Surrogate-model predictions

{"formula": "AlN (aluminum nitride)", "case": "aluminum vacancy next to the beryllium interstitial", "xc": "ML-predicted HSE06", "remark": "shallow levels aren't counted", "charge-state transition level (+/0) referenced to the VBM [eV]": 1.15}
{"formula": "wurtzite ZnO", "sg": "P63mc", "case": "Mn on Zn's site next to interstitial Fe", "xc": "ML-predicted HSE06", "E_bind (energy cost of separating the pair) for Mn_Zn× + Fe_i•• → (Mn_Zn–Fe_i)•• [eV]": 0.54}
{"formula": "ZnSe (zinc selenide)", "case": "tantalum on the zinc site next to a selenium vacancy", "xc": "ML-estimated HSE06", "E_bind (energy cost of separating the pair) for Ta_Zn• + V_Se× → (Ta_Zn–V_Se)• [eV]": 0.39}
{"formula": "monoclinic HfO2", "sg": "P21/c", "case": "vacancy of O next to interstitial Li", "xc": "ML-HSE06", "E_bind (energy cost of separating the pair) for V_O′ + Li_i× → (V_O–Li_i)′ [eV]": 1.51}
{"formula": "Ge (germanium)", "case": "substitutional carbon dopant next to the vanadium interstitial", "xc": "ML-predicted HSE06", "E_bind (energy cost of separating the pair) for C_Ge× + vanadium_i• → (C_Ge–vanadium_i)• [eV]": 0.26}
{"formula": "Pt (platinum)", "case": "vacancy-assisted diffusion of substitutional lithium on platinum sites", "xc": "ML-r2SCAN", "migration barrier [eV]": 1.08}
{"formula": "zinc blende SiGe", "case": "boron on the silicon site next to gallium on the germanium site, modeled as an ordered alloy", "xc": "ML-estimated HSE06", "E_bind (energy cost of separating the pair) for B_Si′ + Ga_Ge′ → (B_Si–Ga_Ge)′′ [eV]": -0.5}
{"formula": "diamond (carbon)", "case": "lithium-vacancy complex", "xc": "estimated HSE06", "E_bind (energy cost of separating the pair) for neutral pair from neutral constituents [eV]": 7.7}
{"formula": "rutile germanium dioxide", "case": "fluorine on the oxygen site next to sulfur on the oxygen site", "xc": "estimated HSE06", "E_bind (energy cost of separating the pair) for F_O• + S_O•••• → (F_O–S_O)••••• [eV]": -0.78}
{"formula": "Nb (niobium)", "case": "interstitial helium (He_i) diffusion", "xc": "ML-estimated r2SCAN", "migration barrier [eV]": 0.16}
{"formula": "hexagonal lanthanum oxide", "case": "carbon on the oxygen site next to the copper interstitial", "xc": "estimated HSE06", "E_bind (energy cost of separating the pair) for C_O•• + Cu_i• → (C_O–Cu_i)••• [eV]": 0.46}
{"formula": "quartz (silica)", "sg": "P3221", "case": "arsenic on the silicon site next to gallium on the oxygen site", "xc": "surrogate HSE06", "E_bind (energy cost of separating the pair) for As_Si• + Ga_O••• → (As_Si–Ga_O)•••• [eV]": -0.58}
{"formula": "GaP (gallium phosphide)", "case": "carbon interstitial next to the hydrogen interstitial", "xc": "surrogate HSE06", "E_bind (energy cost of separating the pair) for neutral pair from neutral constituents [eV]": 2.38}
{"formula": "4H-silicon carbide", "sg": "P63mc", "case": "magnesium on the silicon site next to the nitrogen interstitial", "xc": "estimated HSE06", "remark": "shallow levels aren't counted", "charge-state transition level (−/2−) referenced to the VBM [eV]": 2.43}
{"formula": "HfSiO4", "sg": "I41/amd", "case": "C on O's site next to interstitial N", "xc": "ML-predicted HSE06", "E_bind (energy cost of separating the pair) for C_O•••••• + N_i• → (C_O–N_i)••••••• [eV]": -0.06}
{"formula": "monoclinic zirconia", "case": "interstitial scandium (Sc_i) diffusion, charge state +3", "xc": "ML-estimated r2SCAN", "migration barrier [eV]": 2.29}
{"formula": "bixbyite indium oxide", "case": "interstitial selenium (Se_i) diffusion, charge state +6", "xc": "ML-estimated r2SCAN", "migration barrier [eV]": 1.98}
{"formula": "theta-alumina", "case": "fluorine on the oxygen site next to the iron interstitial", "xc": "ML-predicted HSE06", "E_bind (energy cost of separating the pair) for F_O′ + Fe_i× → (F_O–Fe_i)′ [eV]": 1.07}
{"formula": "2H-WSe2", "sg": "P63/mmc", "case": "Sn on W's site next to Sr on W's site", "xc": "ML-HSE06", "E_bind (energy cost of separating the pair) for neutral pair from neutral constituents [eV]": 0.83}
{"formula": "α-tin monoxide", "case": "lanthanum on the tin site next to yttrium on the tin site", "xc": "surrogate HSE06", "E_bind (energy cost of separating the pair) for neutral pair from neutral constituents [eV]": 0.74}
{"formula": "rutile titanium dioxide", "sg": "P42/mnm", "case": "sulfur on the oxygen site next to the chromium interstitial", "xc": "ML-predicted HSE06", "E_bind (energy cost of separating the pair) for Fermi level at the host's own trapped hole's level [eV]": -2.58}
{"formula": "β-silicon nitride", "case": "magnesium on the silicon site next to the sodium interstitial", "xc": "estimated HSE06", "remark": "shallow levels aren't counted", "charge-state transition level (0/−) referenced to the VBM [eV]": 0.83}
{"formula": "beta-gallium oxide", "sg": "C2/m", "case": "sodium on the gallium site next to the fluorine interstitial", "xc": "ML-HSE06", "E_bind (energy cost of separating the pair) for Na_Ga• + F_i× → (Na_Ga–F_i)• [eV]": 1.49}
{"formula": "TaN", "sg": "P-6m2", "case": "Ga migration by the vacancy mechanism, WC-type, on N's site, paired with a vacancy of N", "xc": "surrogate r2SCAN", "migration barrier [eV]": 4.96}